Surrogate-model predictions for materials that may not exist (not simulated directly).

the Sr0.5Pb0.5Hf0.75Sn0.25O3/SrSn0.75Zr0.25O3 heterojunction on a (001) Ba0.5Pb0.5ZrO3 substrate was studied in an ML model of a dielectric-dependent hybrid + SOC (remark: this method failed a lab check), where its valence-band edge of Sr0.5Pb0.5Hf0.75Sn0.25O3 above that of SrZr0.25Sn0.75O3 equals 1.02 eV.
Within an ML model of a dielectric-dependent hybrid + SOC, the PbTiO3/Ag0.5K0.5NbO3 heterojunction on a (001) KTaO3 substrate (remark: this method failed a lab check) is found to have a valence-band edge of PbTiO3 above that of K0.5Ag0.5NbO3 of 0.71 eV.
Within an ML model of a dielectric-dependent hybrid + SOC, the β-Ga0.75Al1.25O3/β-Ga1.25Al0.75O3 heterojunction on a (001) β-Al0.25In0.25Ga1.5O3 substrate (remark: this method failed a lab check) is found to have a valence-band edge of β-Al1.25Ga0.75O3 above that of β-Al0.75Ga1.25O3 of -0.13 eV.
Within an ML model of a dielectric-dependent hybrid + SOC, BiYO3/Ba0.5Sr0.5HfO3 on LaScO3(001) (remark: this method failed a lab check) is found to have a valence-band edge of BiYO3 above that of Ba0.5Sr0.5HfO3 of 1.43 eV.
Within an ML model of a dielectric-dependent hybrid + SOC, the SrGeO3/NaNbO3 heterojunction on a (001) Sr0.5Pb0.5TiO3 substrate (remark: this method failed a lab check) is found to have a valence-band edge of SrGeO3 above that of NaNbO3 of 0.25 eV.
PbHf0.25Ge0.75O3/PbTiO3 on SrTiO3(001) was studied in an ML model of a dielectric-dependent hybrid + SOC (remark: this method failed a lab check), where its valence-band edge of PbHf0.25Ge0.75O3 above that of PbTiO3 equals -0.36 eV.
the β-Ga2O3/β-Ga0.5Al1.5O3 heterojunction on a (−201) β-Ga2O3 substrate was studied in an ML model of a dielectric-dependent hybrid + SOC (remark: this method failed a lab check), where its valence-band edge of β-Ga2O3 above that of β-Al1.5Ga0.5O3 equals 0.36 eV.
the LaGaO3/La0.5Y0.5Al0.25Lu0.75O3 heterojunction on a (001) GdScO3 substrate was studied in an ML model of a dielectric-dependent hybrid + SOC (remark: this method failed a lab check), where its valence-band edge of LaGaO3 above that of La0.5Y0.5Al0.25Lu0.75O3 equals -0.49 eV.
Within an ML model of a dielectric-dependent hybrid + SOC, the PbHfO3/KTaO3 heterojunction on a (001) LaYO3 substrate (remark: this method failed a lab check) is found to have a valence-band edge of PbHfO3 above that of KTaO3 of 0.54 eV.
Within an ML model of a dielectric-dependent hybrid + SOC, Ca0.5Pb0.5Zr0.5Hf0.5O3/SrZr0.5Hf0.5O3 on KTaO3(001) (remark: this method failed a lab check) is found to have a valence-band edge of Ca0.5Pb0.5Zr0.5Hf0.5O3 above that of SrZr0.5Hf0.5O3 of 1.54 eV.
Within an ML model of a dielectric-dependent hybrid + SOC, PbHfO3/PbHf0.75Sn0.25O3 on BiInO3(001) (remark: this method failed a lab check) is found to have a valence-band edge of PbHfO3 above that of PbHf0.75Sn0.25O3 of 0.13 eV.
the K0.5Ag0.5Nb0.75Sb0.25O3/CaSn0.75Zr0.25O3 heterojunction on a (001) PbHfO3 substrate was studied in an ML model of a dielectric-dependent hybrid + SOC (remark: this method failed a lab check), where its valence-band edge of K0.5Ag0.5Nb0.75Sb0.25O3 above that of CaZr0.25Sn0.75O3 equals 0.83 eV.
the Bi0.5La0.5InO3/NaSbO3 heterojunction on a (001) SrTiO3 substrate was studied in an ML model of a dielectric-dependent hybrid + SOC (remark: this method failed a lab check), where its valence-band edge of La0.5Bi0.5InO3 above that of NaSbO3 equals 1.60 eV.
Within an ML model of a dielectric-dependent hybrid + SOC, the KNbO3/PbTiO3 heterojunction on a (001) AgNbO3 substrate (remark: this method failed a lab check) is found to have a valence-band edge of KNbO3 above that of PbTiO3 of -1.09 eV.
Within an ML model of a dielectric-dependent hybrid + SOC, the BaTi0.75Hf0.25O3/KTaO3 heterojunction on a (001) BaZr0.75Sn0.25O3 substrate (remark: this method failed a lab check) is found to have a valence-band edge of BaHf0.25Ti0.75O3 above that of KTaO3 of 0.06 eV.
the LaScO3/Bi0.5La0.5ScO3 heterojunction on a (001) SrZr0.5Hf0.5O3 substrate was studied in an ML model of a dielectric-dependent hybrid + SOC (remark: this method failed a lab check), where its valence-band edge of LaScO3 above that of La0.5Bi0.5ScO3 equals -0.66 eV.
the KTaO3/Pb0.5Ba0.5SnO3 heterojunction on a (001) NdScO3 substrate was studied in an ML model of a dielectric-dependent hybrid + SOC (remark: this method failed a lab check), where its valence-band edge of KTaO3 above that of Ba0.5Pb0.5SnO3 equals -0.17 eV.
Within an ML model of a dielectric-dependent hybrid + SOC, BaHf0.75Ti0.25O3/LaGaO3 on Ca0.5Pb0.5HfO3(001) (remark: this method failed a lab check) is found to have a valence-band edge of BaHf0.75Ti0.25O3 above that of LaGaO3 of -0.23 eV.
the La0.5Bi0.5Ga0.25Sc0.75O3/SrHfO3 heterojunction on a (001) SrZrO3 substrate was studied in an ML model of a dielectric-dependent hybrid + SOC (remark: this method failed a lab check), where its valence-band edge of La0.5Bi0.5Ga0.25Sc0.75O3 above that of SrHfO3 equals 1.05 eV.
LaAl0.75Ga0.25O3/NaTaO3 on LaScO3(001) was studied in an ML model of a dielectric-dependent hybrid + SOC (remark: this method failed a lab check), where its valence-band edge of LaAl0.75Ga0.25O3 above that of NaTaO3 equals 0.11 eV.
Within an ML model of a dielectric-dependent hybrid + SOC, the β-Ga2O3/β-Ga1.75Al0.25O3 heterojunction on a (−201) β-Al1.25In0.5Ga0.25O3 substrate (remark: this method failed a lab check) is found to have a valence-band edge of β-Ga2O3 above that of β-Al0.25Ga1.75O3 of 0.01 eV.
the LaYO3/LaScO3 heterojunction on a (001) BaTiO3 substrate was studied in an ML model of a dielectric-dependent hybrid + SOC (remark: this method failed a lab check), where its valence-band edge of LaYO3 above that of LaScO3 equals -0.08 eV.
the β-Ga0.5Al1.5O3/β-Ga0.75Al1.25O3 heterojunction on a (010) β-Al0.75In0.25GaO3 substrate was studied in an ML model of a dielectric-dependent hybrid + SOC (remark: this method failed a lab check), where its valence-band edge of β-Al1.5Ga0.5O3 above that of β-Al1.25Ga0.75O3 equals -0.07 eV.
Within an ML model of a dielectric-dependent hybrid + SOC, the Pb0.5Sr0.5SnO3/BiGaO3 heterojunction on a (001) PbTiO3 substrate (remark: this method failed a lab check) is found to have a valence-band edge of Sr0.5Pb0.5SnO3 above that of BiGaO3 of -0.34 eV.